Estimated by a model fitted to DFT

bixbyite In2O3 [Ia-3], Cu substituting for In paired with a Co_i interstitial by estimated HSE06 → defect-pair binding energy for Cu_In(-1) + Co_i(+2) → Cu_In–Co_i(+1) 2.53 eV
monoclinic ZrO2, nearest-neighbour pair of one W atom in place of a host Zr atom and In on the Zr sublattice by ML-HSE06 → stabilization energy of the pair in In_Zr(-1) + W_Zr(+1) → In_Zr–W_Zr(0) 0.35 eV
C, interstitial Ti with charge +1, diamond-cubic by ML-r2SCAN → rate-limiting migration barrier 1.93 eV
zinc-blende ZnTe, 1NN complex of a single Zr atom replacing Zn with a single Si atom replacing Zn by estimated HSE06 (remark: shallow levels aren't counted) → ε(+2/0) above the valence band maximum 1.3 eV
theta-Al2O3 [C2/m], one Zr atom in place of a host Al atom next to the B-on-Al substitution by estimated HSE06 → binding energy (positive if they attract) (Fermi level at the conduction band's bottom) 0.74 eV
CaF2 [Fm-3m], one Si atom in place of a host Ca atom and Ta occupying one Ca site side by side by ML-estimated HSE06 (remark: shallow levels aren't counted) → position of the +5/+4 level above the VBM 3.83 eV
zinc-blende GaAs [F-43m], Mg_Ga-Cr_i complex by ML-HSE06 → binding energy of the complex formed via Mg_Ga(-1) + Cr_i(+2) → Mg_Ga–Cr_i(+1) 0.87 eV
GaSb, La(Ga) diffusing via V(Ga) with charge -3, zinc-blende by ML-predicted HSE06 → kinetic barrier to long-range diffusion 2.19 eV
4H-SiC [P63mc], interstitial O atom with the Pt_Si substitutional defect as its nearest neighbour by surrogate HSE06 (remark: shallow levels aren't counted) → E(0/-1) − E_VBM 1.49 eV
germanium, As_Ge-W_Ge pair by surrogate HSE06 (remark: shallow levels aren't counted) → +1/0 level below the conduction band minimum 0.05 eV
rock-salt MgO, complex of sulfur in place of one oxygen atom and a manganese interstitial by ML-HSE06 (remark: shallow levels aren't counted) → +1/0 level, VBM-referenced 4.65 eV
β-Ga2O3, B substituting for Ga as a nearest neighbour of substitutional C on the O site by ML-predicted HSE06 → binding energy (positive if they attract) (Fermi level at mid-gap) 1.54 eV
β-Si3N4 [P63/m], Sr on Si's site next to interstitial Be by surrogate HSE06 (remark: shallow levels aren't counted) → transition level above valence band (0/-2) 4.88 eV
wurtzite ZnO, nearest-neighbour configuration of Ag on the Zn sublattice and one La atom in place of a host Zn atom by estimated HSE06 → equilibrium binding energy at the conduction band's bottom 0.54 eV
α-quartz SiO2, diffusing Cr interstitials with charge +1 by ML-predicted r2SCAN → diffusion barrier 0.42 eV
In0.5Ga0.5As, with In and Ga in alternate (001) planes (the real alloy is mostly random), Si-on-Ga substitution and a single Ti atom replacing Ga side by side by ML-estimated HSE06 → binding energy (positive if they attract) (between neutral defects) -0.28 eV